| Formula | Symmetry | Case | Theory | Remark | Result |
|---|---|---|---|---|---|
| Ag8 Ca5 Sr5 Zn2 | P4/mmm, #123 | - | ML-r2SCAN | - | estimated energy gap 0.00 eV |
| tetragonal Mo5Ge3(110)/tetragonal Cu2ZnSnSe4(100) | - | - | ML-r2SCAN+rVV10 | this method failed a lab check | ideal work of separation (W_sep) 2.14 J/m^2 |
| Al4 Au4 Ba3 Mg3 O10 | R3, #146 | temperature: 300 | ML-r2SCAN | - | Tr(κL)/3 of the isotopically pure material at 300 K (BTE, r2SCAN functional) 1.31 W/(m·K) |
| Ba2 Cu1 Rh1 | R3m, #160 | Ba–Rh exchange defect, charge: 0 | ML-r2SCAN | - | formation energy of a close antisite pair 3.82 eV |
| Mn3 Mo1 P4 Sr2 | P-4m2, #115 | - | ML-r2SCAN | - | formation energy -0.84 eV/atom |
| Cu alloyed with Y (T = 400 K) | - | - | ML-r2SCAN | - | Gibbs free energy of grain boundary segregation -1.47 eV |
| F6 Li1 Mg1 Tl1 | P42nm, #102 | - | ML-r2SCAN | - | shear modulus 30.0 GPa |
| tetragonal MgSiAs2(110)/rhombohedral CuAlO2(01-12) heterojunction | - | - | ML-r2SCAN+rVV10 with HSE06 band edges | - | band offset VBM(MgSiAs2) − VBM(CuAlO2) 1.09 eV |
| La2Sn5/6H-SiC(0001) | - | - | ML-r2SCAN | - | interfacial energy σ 1.51 J/m^2 |
| amorphous Si–N–O–H (67 at.% Si, 19 at.% N, 6 at.% O and 8 at.% H, density 2.493 g/cm³) | - | - | ML-r2SCAN | a learned potential made the glass | zero-frequency dielectric constant 14.0 |
| As3 Au1 Ba2 Pt4 | P-4m2, #115 | - | ML-r2SCAN | - | estimated energy gap 0.00 eV |
| PbZn–ZrO2 interface | - | - | ML-r2SCAN | a learned potential made the glass; this method failed a lab check | eWF 4.04 eV |